# Approximate values from a learned model for materials that may not exist

Calculations on the D03 Fe3Si (110)/fcc Cu (111) interface, fit 3 with ML-r2SCAN+rVV10 yield a contact potential across the interface of -0.1 eV.
Calculations on the orthorhombic Y3Ge5 (010)/trigonal Sc2C (0001) interface with ML-r2SCAN+rVV10 yield a contact potential across the interface of 0.0 eV.
With ML-r2SCAN+rVV10, we obtain for the orthorhombic Cu3Sn (001)/bcc Nb (110) interface a contact potential across the interface of -0.1 eV.
With ML-r2SCAN+rVV10, we obtain for the C15 MgCu2 (111)/monoclinic Pt3Si (11-1) interface a contact potential across the interface of -1.1 eV.